# Values estimated by a neural network for real and hypothetical materials

Calculations on tetragonal rubidium silver copper fluoride (Rb2AgCuF6) (I4/mmm) with ML-r2SCAN yield a mh of 0.97 mₑ.
With ML-r2SCAN, we obtain for Tl3Sn/Al2O3, with 2 interfacial O atoms per nm² (remark: a learned potential made the glass; this method failed a lab check) an eWF of 4.51 eV.
Calculations on cubic Pd (1 1 1) (Fm-3m) with ML-r2SCAN yield an adsorption energy of H2O calculated with the r²SCAN functional of -0.49 eV.
Calculations on tetragonal Ga-Fe-Ni-Rh compound Ga3Fe4Ni11Rh2 (P4/mmm) with ML-r2SCAN yield a shear modulus μ of 87 GPa.
With ML-r2SCAN, we obtain for triclinic Rb-Ga-Au compound RbGa2Au3 (P-1) a ρ(300 K) of 47 uOhm cm.
With ML-HSE06+SOC, we obtain for the SiGe (43.75% Ge)/SiGe (71.875% Ge) interface (substrate: Ge(001)) (remark: this method failed a lab check) a conduction band step from Si0.5625Ge0.4375 to Si0.28125Ge0.71875 of 0.29 eV.
With ML-PBEsol, we obtain for the (2 -2 1) surface plane of triclinic yttrium titanium nitride (Y7Ti4N12) (P-1) a WF of 2.61 eV.
Calculations on orthorhombic Na2ZnSiO4 (Pna21) with ML-r2SCAN yield an incompressibility of 77 GPa.
With ML-r2SCAN, we obtain for cubic potassium rubidium holmium oxide (KRb3Ho4O8) (P213) a static dielectric constant ε0 of 14.3.
With ML-r2SCAN+rVV10, we obtain for Sc5In3S (P63/mcm) a shear modulus μ of 46.5 GPa.
With ML-r2SCAN+rVV10, we obtain for tetragonal Cu2Fe4Sb3F2 (I4/mmm) an estimated energy gap of 0.00 eV.
With ML-r2SCAN+rVV10, we obtain for orthorhombic ScIn2Fe3Te3Se6 (Cmmm) a formation enthalpy of -0.55 eV/atom.